Machine-learning estimates, not calculations

Compound & Space group & System & Method & Result \\
\hline
BeO & P63mc & Ta interstitial with charge 0, wurtzite & ML-predicted r2SCAN & kinetic barrier to long-range diffusion 1.88 eV \\
GaInO$_{4}$Zn & P2/m & vanadium interstitial paired with a substitutional niobium impurity at the indium site, atomically ordered alloy & estimated hybrid DFT (HSE06) & binding energy for neutral pair from neutral constituents (> 0 is attractive) 0.5 eV \\